Crystal	Space group	Theory	Result
Ti2Al6In5Pd3Pt9	P-3m1	ML-r²SCAN	plasma frequency ω_p 3.63 eV
MgTi2N3	Fddd	ML-r²SCAN	plasma frequency ω_p 4.26 eV
HfVIr	Cmcm	ML-r²SCAN	plasma frequency ω_p 3.54 eV
Y4MgZn	P4/mmm	ML-r²SCAN	plasma frequency ω_p 2.55 eV
ScNi2BRh2	Fdd2	ML-r²SCAN	plasma frequency ω_p 2.76 eV
YPdAl3	P21/m	ML-r²SCAN	plasma frequency ω_p 4.23 eV
Ta3Al6Ga2Rh7	P-421m	ML-r²SCAN	plasma frequency ω_p 2.41 eV
Sc4InZnAu9	I4	ML-r²SCAN	r2SCAN plasma frequency 4.00 eV
Ba13B66	P4/mmm	ML-r²SCAN	r2SCAN plasma frequency 1.80 eV
MgPdAs	P63/mmc	ML-r²SCAN	plasma frequency ω_p 5.52 eV
Hf4SbCu3	P4/mmm	ML-r²SCAN	plasma frequency ω_p 3.40 eV
Pd3PtCu12	P-4m2	ML-r²SCAN	plasma frequency ω_p 5.92 eV
Y4IrInP4	C2/m	ML-r²SCAN	plasma frequency ω_p 2.03 eV
Hf2Ga3Al3	Pmmm	ML-r²SCAN	plasma frequency ω_p 6.76 eV
ScRh36Sn23	R3	ML-r²SCAN	plasma frequency ω_p 1.79 eV
CaSmPt2	Amm2	ML-r²SCAN	plasma frequency ω_p 4.31 eV